About these data: all values are estimated by a machine-learned model of the named method and are neither calculated nor measured. Some random noise has been added.

Surrogate r2SCAN+rVV10 predicts the relaxed separation work (lower of the values for leaving the impurity on the film or on the substrate) for a film of Tl(0001) on delafossite-type PtCoO2(11-20) with H at an areal density of 13.9 nm^-2 at the interface (remark: this method has passed no lab check, and failed one on pairs that react) to be 1.05 J m-2.
With exchange and correlation described by surrogate r2SCAN+rVV10, the relaxed separation work for the Au(111)/Mo-ended CuAl2-type Mo2B(001) interface with O impurities at 1.3e15 cm⁻² (remark: this method has passed no lab check, and failed one on pairs that react) is 0.6 J m-2.
We report the surrogate r2SCAN+rVV10 work of separation (relaxed, with the impurity staying on whichever surface gives the lower energy) for the interface between Sb(0001) and Si-ended FeSi-type CoSi(111) containing a sheet density of 1.3e15 N atoms per cm² (remark: this method has passed no lab check, and failed one on pairs that react) as about 0.51 J m-2.
Result for the Nb(110)/YB-ended aluminium diboride-type YB2(11-21) junction incorporating a sheet density of 3.1e14 B atoms per cm² (remark: not checked against measurements), surrogate r²SCAN level, impurity-modified work of separation: 3.7 J m-2.
Our surrogate r²SCAN estimate of the relaxed adhesion energy (work per area to split the interface, minimized over which surface keeps the impurity) for Ga(010)/FeSi-type CoSi(001) with an amount of F equivalent to 0.50 ML between film and substrate (remark: not checked against measurements) is 1.6 J m-2.
Note that the surrogate r²SCAN interfacial work of separation for the Ce(001)/Zr-ended aluminium diboride-type ZrB2(0001) interface with 1.2e15 atoms/cm² of N (remark: not checked against measurements) is 3.9 J m-2.
With the surrogate r2SCAN+rVV10 functional, the work of separation (relaxed separated slabs minus the joined interface, per unit area, with the impurity on its preferred side) for an overlayer of Cu(001) on ζ-Fe2N-type Mo2C(111) with O at an areal density of 6.1 nm^-2 at the buried interface (remark: this method has passed no lab check, and failed one on pairs that react) works out to 1.61 J m-2.
For Ru(0001) on lithium niobate-type LiTaO3(10-10) with a sheet density of 2.1e14 H atoms per cm² where the two meet (remark: this method failed a lab check: a work of adhesion's change between two substrates), surrogate r2SCAN+rVV10 gives the relaxed work of separation (cost per unit area of detaching the film, with the impurity on the more favourable face) as about 1.2 J m-2.
The surrogate r2SCAN+rVV10 relaxed interfacial work of separation for the interface between AgMg(110) and Mg-ended aluminium diboride-type MgB2(0001) containing 1/2 ML of F (remark: this method has passed no lab check, and failed one on pairs that react) is about 1.2 J m-2.
Turning to Ag(111) on matlockite-type LaOBr(001) with O at an areal density of 12.8 nm^-2 between them (remark: not checked against measurements), the surrogate r²SCAN relaxed work of adhesion amounts to 0.0 J m-2.
Surrogate r²SCAN predicts the relaxed adhesion energy (work per area to split the interface, minimized over which surface keeps the impurity) for the Pd(001)/Si3N4(0001) (β-silicon nitride type) interface with H at a coverage of 0.70 ML (remark: not checked against measurements) to be about 1.4 J m-2.
Evaluating the relaxed work of separation for an overlayer of Cu(111) on Zr-ended aluminium diboride-type ZrB2(0001) with S impurities at 1.6e14 cm⁻² at the buried interface (remark: not checked against measurements) with surrogate r²SCAN gives 2.68 J m-2.
In this work, the relaxed film-substrate work of separation for Cu(001)/C-ended tungsten carbide-type WC(0001) with 0.50 ML of O between film and substrate (remark: this method has passed no lab check, and failed one on pairs that react) at the surrogate r2SCAN+rVV10 level is about 2.21 J m-2.
For the Sb(0001)/K2NiF4-type Sr2TiO4(001) junction incorporating 10.0 S atoms per square nanometre (remark: not checked against measurements), the film-substrate work of separation (including relaxation, with the impurity remaining on the surface where it is more stable) at the surrogate r²SCAN level of theory is about 0.1 J m-2.
Note that the surrogate r2SCAN+rVV10 relaxed work of separation (impurity left on the energetically preferred surface) for the Ag(001)/scheelite-type HfGeO4(001) interface after the addition of C impurities at 1.4e15 cm⁻² (remark: this method failed a lab check: a work of adhesion's change between two substrates) is about 0.49 J m-2.
What does surrogate r2SCAN+rVV10 give for the interfacial work of separation of Al3Sc(111)/delafossite-type PtCoO2(01-12) with B at 0.31 monolayer coverage between film and substrate (remark: this method has passed no lab check, and failed one on pairs that react)? 2.71 J m-2.
For the impurity-modified work of separation for a layer of Cu(111) on a substrate of Co2Si-type Ni2Si(210) with S at a coverage of 0.82 ML sandwiched between them (remark: this method has passed no lab check, and failed one on pairs that react), the surrogate r2SCAN+rVV10 value is 2.5 J m-2.
